Estimated by a model fitted to DFT

formula, theory, remark, work of separation W_sep [J/m2]
Tm2O3(110) (Ia-3)/ZrO2(100) (P42/nmc) junction, ML-estimated r²SCAN+rVV10, -, 2.91
BaO(100) (Fm-3m)/Cu3TaSe4(110) (P-43m) junction, ML-estimated r²SCAN+rVV10, -, 0.8
Tb2O2Te(101) (I4/mmm)/CuCl(111)A (F-43m) junction, ML-estimated r²SCAN+rVV10, -, 0.77
Pm-3m ScPt(110) on I41/amd TiO2(101), ML-estimated r²SCAN+rVV10, this method failed a lab check: work of separation, 1.72
V(110)/AlPO4(10−12), ML-estimated r²SCAN+rVV10, this method failed a lab check: a work of adhesion's change between two substrates, 1.95
P63/mmc Na3As(10-10) on R-3c CaCO3(0001), ML-estimated r²SCAN+rVV10, -, 0.77
CoSi2(110) (Fm-3m)/Si3Ge(110) (P-4m2) [diamond structure (100)] junction, ML-estimated r²SCAN+rVV10, this method failed a lab check: work of separation, 2.74
WB(112) (I41/amd)/BaMg2P2(10-11) (P-3m1) junction, ML-estimated r²SCAN+rVV10, this method failed a lab check: work of separation, 1.34
YRh2(110) (Fd-3m)/ZnP2(001) (P43212) junction, ML-estimated r²SCAN+rVV10, this method failed a lab check: work of separation, 2.35
P63/mmc MoTe2(0001) on P42/mnm TiO2(110), ML-estimated r²SCAN+rVV10, -, 0.29
SrSn2As2(0001) (R-3m)/CaAg(001) (Cmcm) junction, ML-estimated r²SCAN+rVV10, -, 1.15
NiMnSb(110) (F-43m)/InS(100) (Pnnm) junction, ML-estimated r²SCAN+rVV10, this method failed a lab check: work of separation, 1.3